Surrogate-model predictions

YbHg(100)/NiSb₂(101) interface; estimated r2SCAN+rVV10; work of separation 2.19 J/m²
Cmcm TlI(001) on P42/ncm AuI(001); estimated r2SCAN+rVV10; work of separation 0.21 J/m²
La₂BiO₂(101)/PbS(111) interface; estimated r2SCAN+rVV10 (remark: this method failed a lab check: work of separation); work of separation 0.94 J/m²
Be(0001)/OsO₂(110) interface; estimated r2SCAN+rVV10 (remark: this method has passed no lab check, and failed one on pairs that react); work of separation 3.16 J/m²